Rough figures, taken from calculations and perturbed at random.

Turning to the In₀.₃₇₅Al₀.₅Ga₀.₁₂₅As₀.₁₈₇₅P₀.₈₁₂₅/In₀.₂₅Al₀.₅₆₂₅Ga₀.₁₈₇₅As₀.₇₅P₀.₂₅ heterojunction grown on GaAs(001), the approximate HSE06+SOC CBO (In₀.₂₅Al₀.₅₆₂₅Ga₀.₁₈₇₅As₀.₇₅P₀.₂₅ − In₀.₃₇₅Al₀.₅Ga₀.₁₂₅As₀.₁₈₇₅P₀.₈₁₂₅) amounts to about 0.23 eV.
Q: What is the approximate r2SCAN+rVV10 with HSE06 band edges CBO (CaWO₄ − KF) for I41/a CaWO4(001) on Fm-3m KF(100)? A: -1.67 eV.
For the a-P₀.₇Sc₀.₃O₂.₂–GaN interface (remark: a learned potential made the glass; this method failed a lab check: barrier for electrons), we find the approximate r2SCAN with hybrid band edges electron barrier height to be 4.87 eV.
The metastable (+/0) charge transition level above the VBM that approximate r²SCAN assigns to the Zr(Al)–Ge(Al) pair in sapphire (aluminum oxide) is about 3.12 eV.
The approximate HSE06+SOC data give the CBO (Al₀.₂₅Ga₀.₇₅N − Al₀.₀₆₂₅Ga₀.₉₃₇₅N) for the Ga₀.₉₃₇₅Al₀.₀₆₂₅N/Ga₀.₇₅Al₀.₂₅N heterojunction grown on GaN(0001) as about 0.3 eV.
